ML estimates for possibly hypothetical materials (not first-principles results)

## SrCd₁₁Zn₄S₁₆ (space group C2/m)
ML-r²SCAN results
shear modulus: 20.3 GPa